# Surrogate-model predictions for possibly hypothetical materials

Formula; Theory; Remark; Hole barrier from the first layer into the second [eV]
interface of Sr₀.₅Ca₀.₅SnO₃ with Ba₀.₅Pb₀.₅HfO₃, strained to PbZrO₃ (001); an ML model of a dielectric-dependent hybrid + spin-orbit coupling; this method failed a lab check; -1.0
β-Al1.5In0.5O3/β-AlGaO3 on β-Al0.25Ga1.75O3(010); an ML model of a dielectric-dependent hybrid + spin-orbit coupling; this method failed a lab check; -0.2
interface of LaScO₃ with SrSnO₃, strained to BiSc₀.₇₅In₀.₂₅O₃ (001); an ML model of a dielectric-dependent hybrid + spin-orbit coupling; this method failed a lab check; 0.7
interface of β-Al₀.₅In₀.₂₅Ga₁.₂₅O₃ with β-Al₁.₅In₀.₅O₃, strained to β-Ga₂O₃ (2̄01); an ML model of a dielectric-dependent hybrid + spin-orbit coupling; this method failed a lab check; 0.2
interface of β-In₀.₅Ga₁.₅O₃ with β-Al₁.₅Ga₀.₅O₃, strained to β-Ga₂O₃ (001); an ML model of a dielectric-dependent hybrid + spin-orbit coupling; this method failed a lab check; 0.4
interface of PbHf₀.₂₅Ti₀.₇₅O₃ with KTa₀.₂₅Nb₀.₇₅O₃, strained to KTaO₃ (001); an ML model of a dielectric-dependent hybrid + spin-orbit coupling; this method failed a lab check; 0.9
interface of PbGeO₃ with BaSn₀.₅Ge₀.₅O₃, strained to BaSn₀.₅Ge₀.₅O₃ (001); an ML model of a dielectric-dependent hybrid + spin-orbit coupling; this method failed a lab check; 0.9
β-Al1.5Ga0.5O3/β-In0.25Ga1.75O3 on β-Al0.25Ga1.75O3(001); an ML model of a dielectric-dependent hybrid + spin-orbit coupling; this method failed a lab check; -0.3
interface of β-Al₁.₂₅Ga₀.₇₅O₃ with β-In₀.₂₅Ga₁.₇₅O₃, strained to β-Al₀.₅Ga₁.₅O₃ (001); an ML model of a dielectric-dependent hybrid + spin-orbit coupling; this method failed a lab check; -0.2
interface of PbTi₀.₂₅Ge₀.₇₅O₃ with CaHf₀.₂₅Sn₀.₇₅O₃, strained to NdGaO₃ (001); an ML model of a dielectric-dependent hybrid + spin-orbit coupling; this method failed a lab check; 1.5
BaHf0.75Ti0.25O3/KNbO3 on BaHf0.75Ti0.25O3(001); an ML model of a dielectric-dependent hybrid + spin-orbit coupling; this method failed a lab check; -0.5
interface of PbZrO₃ with CaHfO₃, strained to Sr₀.₅Ca₀.₅Zr₀.₂₅Ti₀.₇₅O₃ (001); an ML model of a dielectric-dependent hybrid + spin-orbit coupling; this method failed a lab check; 1.2
SrZrO3/NaTa0.5Nb0.5O3 on NaTaO3(001); an ML model of a dielectric-dependent hybrid + spin-orbit coupling; this method failed a lab check; -0.1
interface of β-Ga₂O₃ with β-AlGaO₃, strained to β-Al₁.₅Ga₀.₅O₃ (010); an ML model of a dielectric-dependent hybrid + spin-orbit coupling; this method failed a lab check; 0.0
β-AlGaO3/β-Al0.5In0.5GaO3 on β-Al1.25Ga0.75O3(001); an ML model of a dielectric-dependent hybrid + spin-orbit coupling; this method failed a lab check; -0.5
interface of β-Ga₂O₃ with β-Al₀.₂₅Ga₁.₇₅O₃, strained to β-Al₁.₂₅In₀.₂₅Ga₀.₅O₃ (010); an ML model of a dielectric-dependent hybrid + spin-orbit coupling; this method failed a lab check; 0.0
interface of β-AlGaO₃ with β-AlIn₀.₅Ga₀.₅O₃, strained to β-Al₀.₂₅Ga₁.₇₅O₃ (2̄01); an ML model of a dielectric-dependent hybrid + spin-orbit coupling; this method failed a lab check; -0.4
interface of β-In₀.₅Ga₁.₅O₃ with β-AlIn₀.₂₅Ga₀.₇₅O₃, strained to β-Al₀.₂₅Ga₁.₇₅O₃ (010); an ML model of a dielectric-dependent hybrid + spin-orbit coupling; this method failed a lab check; 0.1
interface of KTaO₃ with AgNbO₃, strained to LaScO₃ (001); an ML model of a dielectric-dependent hybrid + spin-orbit coupling; this method failed a lab check; -0.7
LaScO3/SrSnO3 on AgNbO3(001); an ML model of a dielectric-dependent hybrid + spin-orbit coupling; this method failed a lab check; 0.8
interface of KTaO₃ with PbHf₀.₂₅Ti₀.₇₅O₃, strained to KTaO₃ (001); an ML model of a dielectric-dependent hybrid + spin-orbit coupling; this method failed a lab check; -1.1
β-AlGaO3/β-Al0.25In0.25Ga1.5O3 on β-Al0.75Ga1.25O3(010); an ML model of a dielectric-dependent hybrid + spin-orbit coupling; this method failed a lab check; -0.1
interface of β-Al₀.₅In₀.₅GaO₃ with β-AlGaO₃, strained to β-Al₀.₅Ga₁.₅O₃ (2̄01); an ML model of a dielectric-dependent hybrid + spin-orbit coupling; this method failed a lab check; 0.7
interface of SrSnO₃ with NaSbO₃, strained to SrZrO₃ (001); an ML model of a dielectric-dependent hybrid + spin-orbit coupling; this method failed a lab check; -0.2
interface of CaHfO₃ with BaSnO₃, strained to BaSnO₃ (001); an ML model of a dielectric-dependent hybrid + spin-orbit coupling; this method failed a lab check; 0.2
interface of SrHfO₃ with BiAl₀.₅Sc₀.₅O₃, strained to SrTiO₃ (001); an ML model of a dielectric-dependent hybrid + spin-orbit coupling; this method failed a lab check; -1.2
interface of β-In₀.₂₅Ga₁.₇₅O₃ with β-Al₀.₇₅Ga₁.₂₅O₃, strained to β-Al₀.₂₅In₀.₂₅Ga₁.₅O₃ (2̄01); an ML model of a dielectric-dependent hybrid + spin-orbit coupling; this method failed a lab check; 0.2
interface of PbZr₀.₂₅Ti₀.₇₅O₃ with KSbO₃, strained to SrTiO₃ (001); an ML model of a dielectric-dependent hybrid + spin-orbit coupling; this method failed a lab check; 1.5
interface of CaSnO₃ with LaSc₀.₂₅Y₀.₇₅O₃, strained to BiScO₃ (001); an ML model of a dielectric-dependent hybrid + spin-orbit coupling; this method failed a lab check; -0.8
interface of BaHf₀.₇₅Ti₀.₂₅O₃ with SrHf₀.₂₅Sn₀.₇₅O₃, strained to Ba₀.₅Pb₀.₅Hf₀.₂₅Sn₀.₇₅O₃ (001); an ML model of a dielectric-dependent hybrid + spin-orbit coupling; this method failed a lab check; 0.4
β-Al0.75Ga1.25O3/β-AlIn0.5Ga0.5O3 on β-Al0.5Ga1.5O3(−201); an ML model of a dielectric-dependent hybrid + spin-orbit coupling; this method failed a lab check; -0.4
LaInO3/KNbO3 on PbZr0.25Ti0.75O3(001); an ML model of a dielectric-dependent hybrid + spin-orbit coupling; this method failed a lab check; 0.1